* amorphous B0.62Ge0.25Ta0.13O1.75: ML-r²SCAN with HSE06's shift (remark: a learned potential made the glass; this method failed a lab check) predicted Tauc gap 5.6 eV
* amorphous N48B37Al15 oxide: ML-r²SCAN with HSE06's shift (remark: a learned potential made the glass; this method failed a lab check) predicted Tauc gap 4.8 eV
* amorphous Ta0.68Nb0.18Ge0.14O2.43: ML-r²SCAN with HSE06's shift (remark: a learned potential made the glass; this method failed a lab check) predicted Tauc gap 4.5 eV
* amorphous Hf43Lu42Si15 oxide: ML-r²SCAN with HSE06's shift (remark: a learned potential made the glass; this method failed a lab check) predicted Tauc gap 5.6 eV
* amorphous silicon calcium boron aluminum oxynitride (Si0.56Ca0.27B0.11Al0.06O0.928N0.478): ML-r²SCAN with HSE06's shift (remark: a learned potential made the glass; this method failed a lab check) predicted Tauc gap 5.3 eV
* amorphous W0.72Si0.18Ta0.05Hf0.05O2.75: ML-r²SCAN with HSE06's shift (remark: a learned potential made the glass; this method failed a lab check) predicted Tauc gap 4.1 eV
* amorphous Ge28Si19S26Te27: ML-r²SCAN with HSE06's shift (remark: a learned potential made the glass; this method failed a lab check) predicted Tauc gap 0.9 eV
* amorphous La38Hf32Ta30 oxide: ML-r²SCAN with HSE06's shift (remark: a learned potential made the glass; this method failed a lab check) predicted Tauc gap 5.1 eV
* amorphous S0.65Ge0.27Ag0.08: ML-r²SCAN with HSE06's shift (remark: a learned potential made the glass; this method failed a lab check) predicted Tauc gap 1.9 eV
* amorphous K27Te39S34: ML-r²SCAN with HSE06's shift (remark: a learned potential made the glass; this method failed a lab check) predicted Tauc gap 1.2 eV
* amorphous Al0.67Hf0.13Ti0.11Ca0.09O1.58: ML-r²SCAN with HSE06's shift (remark: a learned potential made the glass; this method failed a lab check) predicted Tauc gap 4.5 eV
* amorphous Hf51Si37La12 oxide: ML-r²SCAN with HSE06's shift (remark: a learned potential made the glass; this method failed a lab check) predicted Tauc gap 5.9 eV
* amorphous Se0.55As0.31Si0.11Ge0.03: ML-r²SCAN with HSE06's shift (remark: a learned potential made the glass; this method failed a lab check) predicted Tauc gap 1.7 eV
* amorphous Y0.44Ti0.39Zr0.17O1.78: ML-r²SCAN with HSE06's shift (remark: a learned potential made the glass; this method failed a lab check) predicted Tauc gap 4.4 eV
* amorphous Si0.81Pb0.19O1.81: ML-r²SCAN with HSE06's shift (remark: a learned potential made the glass; this method failed a lab check) predicted Tauc gap 4.9 eV
* amorphous Ta0.5Nb0.28Ba0.22O2.17: ML-r²SCAN with HSE06's shift (remark: a learned potential made the glass; this method failed a lab check) predicted Tauc gap 4.5 eV